Output of a DFT surrogate for known or invented materials

We ran ML-r2SCAN+rVV10 with HSE06 band edges on N on the Te site in InSiTe (#166) (remark: further charges may be stable) and found that its acceptor ionization energy (0/1−) is 0.02 eV.
We ran ML-DFT (r2SCAN) on Lu₉Gd₃Sb₄O₂₈ (#215) and found that its mh* is 4.5 m_0.
We ran ML-hybrid DFT (HSE06) on Sc on the H site in C₈H₈Br₂O₂ (#14) (remark: further charges may be stable) and found that its transition level ε(1+/0) measured from the VBM is 2.28 eV.
We ran ML-DFT (r2SCAN) on the (512) face of Ga₂Au₇Sr₂ (#12) and found that its workfunction is 3.72 eV.
We ran ML-DFT (r2SCAN) on the (001) face of ordered CdCu₂Si₀.₅Sn₀.₅O₄ (#4) and found that its *OOH adsorption energy ΔE from r2SCAN is 3.72 eV.
We ran ML-HSE06 + spin-orbit coupling on the Al₀.₃₇₅Ga₀.₆₂₅P₀.₀₆₂₅Sb₀.₉₃₇₅/In₀.₃₁₂₅Al₀.₆₈₇₅As heterojunction grown on InAs(001) (remark: this method failed a lab check) and found that its ΔEv (Al₀.₃₇₅Ga₀.₆₂₅P₀.₀₆₂₅Sb₀.₉₃₇₅ relative to In₀.₃₁₂₅Al₀.₆₈₇₅As) is 0.55 eV.
When the (112) face of Cu₃Rh (#139) is calculated with an ML model of the study of adsorption in HSE06 (starting from r2SCAN's structures), the ΔE_H* (HSE06) is -0.61 eV.
We ran ML-r2SCAN+rVV10 with HSE06 band edges on the hexagonal cadmium sulfide (101̄0)/orthorhombic Ba₂ZnSb₂(010) heterojunction, coincidence cell 2 and found that its ΔEv (CdS relative to Ba₂ZnSb₂) is -1.87 eV.
We ran ML-DFT (r2SCAN) on the (112) face of Ga₂ZnCu₅ (#139) and found that its workfunction is 4.64 eV.
When Ni and Mg on each other's sites in Ni2MgO2 (I4/mmm) (charge: 0) is calculated with ML-DFT (r2SCAN), the antisite pair formation energy (nearby sites) is 1.52 eV.
We ran ML-DFT (r2SCAN) on K2Na4AlTlH12 (R3) and found that its bulk modulus is 21.5 GPa.
We ran ML-r2SCAN with HSE06's shift on amorphous As21Si27Te52 (remark: a learned potential made the glass; this method failed a lab check) and found that its estimated Tauc band gap is 1.02 eV.
We ran ML-DFT (r2SCAN) on Co₃Nb (#221) and found that its intraband plasma frequency is 4.30 eV.
We ran ML-r2SCAN+rVV10 with HSE06 band edges on monolayer WSe2 on TiC(100) (remark: this method failed a lab check) and found that its electron injection barrier is 0.99 eV.
When a-Ge₂₂Te₆₃Se₇S₈ (at.%) is calculated with ML-r2SCAN+rVV10 (remark: a learned potential made the glass), the ρ is 5.11 g/cm3.
When WSnC2 (P63/mmc) is calculated with ML-DFT (r2SCAN), the G is 123 GPa.